crystal, symmetry, method, formation energy [eV/atom]
ZnGaAsO, Pmm2, ML-r2SCAN+rVV10, -0.93
CaPd2SeO6, "Cmmm, #65", ML-r2SCAN meta-GGA, -1.12
K11Cu3O5, "R3m, #160", ML-rev-vdW-DF2, -0.86
TiFe4F15, "P-1, #2", ML-r2SCAN+U, -2.86